Machine-learning estimates, not calculations

compound & space group & case & functional & remark & result \\
\hline
diamond & - & Al_C substitution next to Bi at a C site & estimated HSE06 & - & energy gain upon Al_C(0) + Bi_C(+1) → Al_C–Bi_C(+1) 1.79 eV \\
ZrO2 & - & Si on interstitial sites [+2], tetragonal & surrogate r2SCAN & - & hopping barrier for long-range diffusion 1.68 eV \\
4H-SiC & P63mc & S_C-S_C pair & ML-estimated HSE06 & shallow levels aren't counted & transition level below conduction band (+2/+1) 0.42 eV \\
HfO2 & P21/c & interstitially diffusing As with charge +5, monoclinic & estimated r2SCAN & - & migration energy 2.83 eV \\
2H-MoS2 & - & first-neighbour pair formed by substitutional I on the S site and Sc on the Mo sublattice & ML-estimated HSE06 & shallow levels aren't counted & transition level above valence band (0/-1) 0.22 eV \\
CaF2 & Fm-3m & In interstitial, q = +3, fluorite-type & ML-estimated HSE06 & - & kinetic barrier to long-range diffusion 2.3 eV \\
wurtzite AlN & - & Mg_Al-Na_Al pair & ML-estimated HSE06 & - & pair binding energy for a Fermi level at the conduction band's bottom -1.12 eV \\
wurtzite GaN & - & C substituting for N paired with a F_N substitution & surrogate HSE06 & - & complex binding energy for total charge -1 0.42 eV \\
Si & Fd-3m & vacancy-mediated tantalum diffusion, diamond-cubic, on Si's site, paired with a vacancy of Si, charge +1 & ML-r2SCAN & - & hopping barrier for long-range diffusion 1.92 eV \\
β-Ga2O3 & - & C in place of one Ga atom next to Ge at a Ga site & ML-estimated HSE06 & shallow levels aren't counted & location of ε(+3/+2) above the valence band edge 0.09 eV \\
cubic In2O3 & - & nearest-neighbour pair of I occupying one O site and the Mo_In substitutional defect & ML-estimated HSE06 & - & binding energy (positive if they attract) (I_O(+1) + Mo_In(+3) → I_O–Mo_In(+4)) -1.19 eV \\
HfSiO4 & I41/amd & complex of the Fe_Si substitutional defect and one C atom in place of a host O atom at nearest-neighbour separation & ML-HSE06 & shallow levels aren't counted & transition level below conduction band (+3/+2) 4.6 eV \\